| Formula | Space group | Case | Method | Remark | Result |
|---|---|---|---|---|---|
| barium peroxide (BaO2) | I4/mmm, #139 | Cl on the O site (Cl_{O}) | ML-r²SCAN with HSE06 band edges | further charges may be stable | (0/−) acceptor level above the valence band 1.83 eV |
| InFe2Hf | Fm-3m, #225 | In/Hf site exchange, charge: 0 | ML-r²SCAN | - | antisite pair formation energy (nearby sites) 0.69 eV |
| Fe2CoPt8 | C2/m | (20-1) surface | ML-r²SCAN | - | work function 5.05 eV |
| In5Ti12C8 | P-6m2, #187 | - | ML-r²SCAN | - | modulus of elasticity in shear 107 GPa |
| rock-salt beryllium oxide | - | Zn on the Be site (Zn_{Be}), in the growth limit that most favours this defect | ML-r²SCAN+rVV10 with HSE06 band edges | further charges may be stable | formation energy ΔE_f with the Fermi level at the center of the bandgap 1.69 eV |
| junction between InGaAs (31.25% In) and In0.4375Al0.5625As0.5P0.5, (001) orientation, at the in-plane lattice constant of GaAs | - | - | ML-HSE06+SOC | this method failed a lab check | barrier height for holes going from the first layer to the second layer 0.58 eV |
| GaAs0.75P0.25/In0.4375Al0.125Ga0.4375P on GaAs(001) | - | - | ML-HSE06+SOC | this method failed a lab check | barrier height for electrons going from the first layer to the second layer 0.15 eV |
| Y2C3S6 | R-3c, #167 | Ti on the Y site (Ti_{Y}) | ML-DD-RSH-CAM | further charges may be stable | (0/−) acceptor level above the valence band 3.05 eV |